Calculated results with some random noise added

formula, space group, system, functional, remark, result
4H-SiC, -, B substitutional on Si next to a vanadium substitutional on Si, approximate HSE06 hybrid DFT, -, (0/-) acceptor level above the valence band 0.97 eV
polar orthorhombic HfO2, -, C atom occupying an O site next to a vacant O site, approximate HSE06, -, reaction energy gain for C_O(-2) + v_O(-2) → C_O–v_O(-4) -0.08 eV
monoclinic ZrO2, P21/c, carbon substituting for oxygen beside a carbon atom occupying an oxygen site, approximate HSE06, a level of C_O–C_O may be missing, transition level for +1/0 relative to the VBM 3.9 eV
"Hf0.5Zr0.5O2 in hafnia's polar orthorhombic form, with Hf and Zr in alternate (001) planes", -, As atom at an interstitial site in the -1 charge state, approximate r2SCAN, -, long-range migration barrier (along [0 0 1]) 0.37 eV
InGaZnO4, P2/m, "interstitial F beside a F_i interstitial, an ordered alloy", approximate HSE06, -, thermodynamic charge transition level (0/-2) from the valence band 1.58 eV
BN, F-43m, substitutional carbon on the boron sublattice paired with a hydrogen atom at an interstitial site, approximate HSE06, -, 0/-2 level relative to the VBM 5.93 eV
diamond cubic Si, -, Bi_Si-Pt_Si pair, approximate HSE06, -, neutral binding energy 0.94 eV
β-Si3N4, -, N vacancy beside Hf in place of one Si atom, approximate HSE06, -, binding energy associated with Hf_Si(0) + v_N(0) → Hf_Si–v_N(0) 2.09 eV
Y2O3, -, "+1 state of mobile interstitial Cu, bixbyite", approximate r2SCAN, The test that the top is a first-order saddle didn't settle, hopping barrier for long-range diffusion (in all three dimensions) 0.9 eV
α-quartz SiO2, -, P on Si's site next to P on Si's site, approximate HSE06, the host may rearrange around P_Si–P_Si(0), binding energy in the neutral charge state 3.41 eV
wurtzite AlN, -, 1NN complex of substitutional C on the N site with the V_Al defect, approximate HSE06, C_N–v_Al can rearrange into a lower defect; v_Al can rearrange into a lower defect, binding energy (positive if they attract) (Fermi level at mid-gap) 0.69 eV
zinc-blende InP, F-43m, substitutional P on the In sublattice next to a V_In vacancy, approximate HSE06, P_In–v_In(+1) can rearrange into a lower defect; P_In–v_In can rearrange into a lower defect, +1/0 thermodynamic level (from VBM) 0.54 eV